tetragonal Y3Sc2AlN3 (P4, tetragonal), (100) surface; ML-r²SCAN; surface energy per unit area 1.3 J/m2
hexagonal LaPd2Ga (P6_3/mmc, hexagonal), (10-13) surface; ML-RPBE; N adsorption energy (RPBE) -0.9 eV
Fr4AmO4 (C2/m); ML-r2SCAN+rVV10; formation energy per atom -1.9 eV atom⁻¹
titanium monoselenide contact on 4H-SiC(0001); ML-r2SCAN with HSE06 band edges (remark: this method failed a lab check); n-type Schottky barrier height 0.8 eV
Co3Au on amorphous ZrO2; ML-r²SCAN (remark: a learned potential made the glass; this method failed a lab check); EWF 4.5 eV
Rh3Te2 contact on gallium arsenide (110); ML-r²SCAN; γ_int 0.4 J/m2
rhombohedral Au3AsTe3 (R3c, rhombohedral); ML-r²SCAN; static dielectric constant ε0 17
a-SiO2/a-HfO2 interface with Nb–Lu oxide interlayer (cation ratio 75:25); ML-r²SCAN (remark: a learned potential made the glass; this method failed a lab check; the HfO2 is largely crystalline); threshold voltage shift -0.10 V
Ta3Au contact on α-Ga2O3(0001); ML-r2SCAN with HSE06 band edges (remark: this method failed a lab check); n-type Schottky barrier height 0.2 eV
W with Os in solid solution (400 K); ML-r²SCAN; free energy of grain boundary segregation -1.3 eV
amorphous W0.16Si0.1C0.74 (2.998 g/cm3); ML-r2SCAN+rVV10 (remark: a learned potential made the glass); Young's modulus E 460 GPa
orthorhombic Ni8S (Imm2, orthorhombic); ML-r²SCAN; plasma frequency ωp 3.2 eV
lanthanum indate (010) (orthorhombic perovskite type) with a tantalum(110) overlayer; ML-r2SCAN+rVV10 with HSE06 band edges; n-type Schottky barrier height 0.9 eV
CaMgGe (Pnma), (210) surface, from the bulk band edges; ML-r²SCAN; ionization potential 3.5 eV
hexagonal Ca2Be3(PO4)3(OH)·6H2O (P6_3, hexagonal); ML-r²SCAN; effective mass of holes 15 m₀
orthorhombic barium zinc fluoride (010) on orthorhombic strontium pyrotantalate (010); ML-r2SCAN+rVV10 with HSE06 band edges; valence band offset Ev(film) − Ev(substrate) -1.7 eV
Sr11GaSb9 (Iba2); ML-r2SCAN+rVV10; CBM effective mass 1.8 m₀
monoclinic Rh2Fe5 (C2/m, monoclinic); ML-r²SCAN; formation energy per atom -0.1 eV atom⁻¹
orthorhombic Nd2OSe2 (Pnma, orthorhombic), (001) surface, from the bulk band edges; ML-HSE (remark: 4f levels left out); ionization potential 6.3 eV
rhombohedral Cr2(GeN2)3 (R-3c, rhombohedral), (01-12) surface, from the bulk band edges; ML-HSE; ionization potential 6.0 eV
amorphous N70B30 oxynitride with 29% N; ML-r2SCAN+rVV10 (remark: a learned potential made the glass); Young's modulus E 41 GPa
tetragonal Sr5In2Bi5As (P4mm, tetragonal), V_Bi^{0} defect, at the Bi-rich extreme; ML-r2SCAN+rVV10; energy of formation 0.7 eV
amorphous Ca0.16Si0.12B0.72 (3.011 g/cm3); ML-r2SCAN+rVV10 (remark: a learned potential made the glass); Young's modulus E 276 GPa
tetragonal Ni2NbFeO6 (I4/m, tetragonal); ML-HSE; formation energy per atom -1.9 eV atom⁻¹